Rough figures, taken from calculations and perturbed at random.

This section concerns a strontium–fluorine defect pair (Sr(Hf)–F(O)) in ferroelectric orthorhombic hafnium oxide, whose binding energy (positive if they attract) (between neutral defects) in approximate DFT-HSE06 is about 5.26 eV.
According to approximate DFT-r2SCAN, the shift of the band offsets (Si0.5Ge0.5 less Si) for the oxygen interstitial defect at the interface formed by Si0.5Ge0.5 on the (110) face of silicon (1.19×10¹⁴ per cm²) (remark: the alloy is an ordered stand-in) equals about 0.01 eV.
Our approximate DFT-HSE06 estimate of the binding energy (positive if they attract) (between neutral defects) for a hydrogen–yttrium defect pair (H(i)–Y(Al)) in α-alumina is -0.06 eV.
We consider a vacancy–scandium defect pair (V(N)–Sc(Ga)) in gallium nitride (GaN), for which the approximate DFT-r2SCAN binding energy (positive if they attract) (Sc_Ga(0) + v_N(0) → Sc_Ga–v_N(0)) is about 0.6 eV.
For LaZn on InAlAs2(110) (remark: this method failed its lab check), the hole barrier expected from approximate r²SCAN with HSE06 band edges is about 0.92 eV.
The approximate r²SCAN+rVV10 with HSE06 band edges prediction for the conduction offset (film less substrate) of HfS2(0001) (P-3m1) on BeO(11-20) (P6_3mc) is -6.27 eV.
The value we adopt for the approximate DFT-r2SCAN segregation energy per defect of a Σ27(552) grain boundary in Mo, second form, with its roomy atom taken out is about -0.6 eV.
With exchange and correlation described by approximate HSE06 with spin–orbit coupling, the hole barrier from the first layer into the second for the Al0.375Ga0.625As0.6875P0.3125/GaAs interface, coherently strained to (110)-oriented GaAs is -0.28 eV.
For vacancy-assisted diffusion of substitutional titanium on hafnium sites in polar orthorhombic hafnium oxide (Pca2_1, 4- charge state), the approximate DFT-r2SCAN upper bound on the migration barrier (within the (0 1 0) plane) is 3.0 eV.
For reference, the approximate DFT-r2SCAN metastable transition level above valence band (-1/-2) for a nitrogen–aluminum defect pair (N(O)–Al(Hf)) in ordered Hf0.5Zr0.5O2 (Pc, an ordered alloy) is about 1.88 eV.
The lowest energy found relative to the nearest pair (charge -1, 4.36 Å apart) for a tin–nitrogen defect pair (Sn(Hf)–N(O)) in monoclinic hafnium oxide, according to approximate DFT-r2SCAN, is 0.20 eV.
Here the electron barrier from the first layer into the second for the InxGa1−xP (x = 0.125)/GaAs1−xPx (x = 0.8125) interface, coherently strained to (001)-oriented AlAs0.0625P0.9375 is given by approximate HSE06 with spin–orbit coupling as about 0.1 eV.
